Formula, Space group, Case, Method, Result
ZrTi3N2, Amm2, (010) surface, an ML model of the study of adsorption in HSE06+D4 (starting from r2SCAN's structures), O adsorption energy (HSE06+D4) -3.30 eV
AlBiSb2, "P-4m2, no. 115", (112)-oriented surface, an ML model of the study of adsorption in HSE06+D4 (starting from r2SCAN+rVV10's structures), S adsorption energy (HSE06+D4) -0.59 eV